Estimates, from a fitted model

The ML-estimated enthalpy of formation ΔH_f of As3Zr4 is usually quoted as -1.19 eV/atom.
titanium nitride fluoride: ML-estimated thermal conductivity k = 0.091 W/(cm K)
The ML-estimated formation enthalpy of In0.87Sn0.13 [I4/mmm, tetragonal] is -0.02 eV/atom at ambient temperature.
IrLu3O7 possesses an ML-estimated band gap of 1.16 electronvolts.
The ML-estimated thermal conductivity of Ag9KTe5 (room temperature) is 0.201 W/(m K).
We take the ML-estimated shear modulus of Ta0.8Nb0.2B to be 226 gigapascals.
Regarding Li2Se5Si2, its ML-estimated average volume per atom is 23.8 Å³.
Summary
B12Hg5P12S2Se3
ML-estimated band gap: 2.31 eV
Parameter used for H4O6Rb2W — ML-estimated highest optical phonon frequency: 2575 cm⁻¹
IIRC the ML-estimated volume per atom V₀ of F7HIK is around 15.1 Å³.
Cu0.8Zn0.2Cl features an ML-estimated thermal conductivity of 0.76 W/mK.
OK so Cd3Na2Se4 [P2/c, monoclinic] has an ML-estimated band gap E_g of 1.88 eV.
Cs4CeLuGa2Se8, ML-estimated fundamental gap: 2.2 eV (RT)
Figure 3. Structure of GaGd3S6, whose ML-estimated thermal conductivity is 1.6 W/(m K).
pretty sure the ML-estimated band gap of NaBr0.95Ta0.05 is 4.83 eV
For the model, BeClSSr gets an ML-estimated band gap of 3.70 eV.